ML estimates for known or invented materials.

[ML-r²SCAN] Lu2Co2Te (P4/mbm), (210) surface: work function = 3.60 eV
[ML-r2SCAN+rVV10] monoclinic Ga₃PSe₂S (No. 8), (100)-oriented surface: surface energy = 0.67 J/m2